Machine-learning estimates, not calculations

When orthorhombic SrNbO3 (101) on top of B2 TiRe (100) is calculated with ML-predicted r2SCAN+rVV10, the work per unit area to separate the interface into two free surfaces is 3.18 J/m2.
We ran ML-predicted r2SCAN+rVV10 on hexagonal Tc (10-11) on top of rhombohedral Ga2O3 (01-12) (remark: this method failed a lab check: work of separation) and found that its work per unit area to separate the interface into two free surfaces is 2.38 J/m2.
We ran ML-predicted r2SCAN+rVV10 on hexagonal YB2 (10-10) on top of hexagonal Hf2S (10-10) and found that its work per unit area to separate the interface into two free surfaces is 4.05 J/m2.
When cubic ScF3 (110) on top of tetragonal PbTiO3 (210) is calculated with ML-predicted r2SCAN+rVV10, the work per unit area to separate the interface into two free surfaces is 0.93 J/m2.
When tetragonal BaTiO3 (100) on top of cubic InSb (100) is calculated with ML-predicted r2SCAN+rVV10, the work per unit area to separate the interface into two free surfaces is 0.74 J/m2.
When P3121 BaZnO2(01-12) on F-43m TiPtGe(100) is calculated with ML-predicted r2SCAN+rVV10, the work per unit area to separate the interface into two free surfaces is 1.98 J/m2.
When hexagonal K3Sb (10-10) on top of cubic Na2S (111) is calculated with ML-predicted r2SCAN+rVV10, the work per unit area to separate the interface into two free surfaces is 0.23 J/m2.
We ran ML-predicted r2SCAN+rVV10 on hexagonal MnAs (10-11) on top of tetragonal Nb5Se4 (110) and found that its work per unit area to separate the interface into two free surfaces is 1.43 J/m2.